Q: What does ML-r2SCAN+rVV10 with HSE06 band edges give for Mo_{i} in WMoS4 (Amm2) (in the growth that favours it most) (remark: further charges may be stable)?
A: The ΔH_f (E_F = E_VBM + E_g/2) is 3.90 eV.

Task: estimate the ML-r2SCAN meta-GGA result for W0.57Mo0.34C0.09 amorphous alloy (remark: a learned potential made the glass).
Answer: formation energy 0.35 eV per atom